At the ML-r²SCAN+rVV10 level, the P<sub>2</sub>Hf<sub>2</sub>Se homobilayer (remark: this method failed a lab check) shows a separation energy per unit area of 0.357 J/m².